These calculated values have been blurred a little, so none is exact.

For reference, the approximate HSE06 (−1/+1) CTL below the CBM for substitutional As next to substitutional Si in carbon (#227) is 0.31 eV.
If approximate HSE06 is used for Cl substituting for S next to H in an interstitial position in molybdenite (molybdenum disulfide) (#194), the resulting (0/+2) CTL below the CBM is 0.96 eV.
This section concerns Al substituting for Zr next to Y substituting for Zr in monoclinic zirconia (#14) (remark: the host may rearrange around Al_Zr–Y_Zr(0)), whose (−2/0) CTL below the CBM in approximate HSE06 is about 3.40 eV.
Property: (−1/+1) CTL below the CBM; system: Cl on Te's site next to a vacancy of Te in ZnTe (F-43m) (remark: the host may rearrange around Cl_Te–v_Te(+1); the host may rearrange around Cl_Te–v_Te(-1)); approximate HSE06 value: about 0.98 eV.
Modelling substitutional Al next to substitutional Al in carbon (#227) with approximate HSE06, one finds that the (0/+1) CTL below the CBM is 4.3 eV.
Estimated (−1/+1) CTL below the CBM for Al substituting for Zn next to a Se vacancy defect in zincblende zinc selenide (#216) (remark: the host may rearrange around Al_Zn–v_Se(-1)) (approximate HSE06): 0.3 eV.
Checked the approximate HSE06 (−2/−1) CTL below the CBM for B substituting for Si next to Mg substituting for Si in 4H-silicon carbide (#186) (remark: B_Si–Mg_Si can rearrange into a lower defect) and got 2.38 eV.
If approximate HSE06 is used for Cl substituting for S next to Cl substituting for S in 2H-molybdenum disulfide, the resulting (0/+1) CTL below the CBM is about 0.60 eV.
Going by approximate HSE06, the (−1/0) CTL below the CBM for C substituting for O next to W substituting for Hf in ordered Hf₀.₅Zr₀.₅O₂ (#7, alloy in an ordered configuration) should be 0.95 eV.
In the case of the Ge–vacancy pair in diamond cubic silicon (#227), the (0/+1) CTL below the CBM from approximate HSE06 is about 0.57 eV.
Q: What is the approximate HSE06 (+1/+3) CTL below the CBM for In substituting for Hf next to S substituting for O in monoclinic hafnium oxide (#14) (remark: a level of In_Hf–S_O may be missing)? A: about 3.79 eV.
Within approximate HSE06, the (−1/0) CTL below the CBM for La substituting for Hf next to Mg substituting for Hf in m-hafnium oxide (remark: the host may rearrange around La_Hf–Mg_Hf(0); the host may rearrange around La_Hf–Mg_Hf(-1)) comes to about 4.7 eV.
The table lists the approximate HSE06 (0/+1) CTL below the CBM for Ga substituting for Al next to an Al vacancy defect in wurtzite aluminum nitride (remark: Ga_Al–v_Al can rearrange into a lower defect) as 4.7 eV.
For Zr on Sc's site in cubic Sc2O3 (Ia-3), the (−1/+1) CTL below the CBM at the approximate HSE06 level of theory is about 0.02 eV.
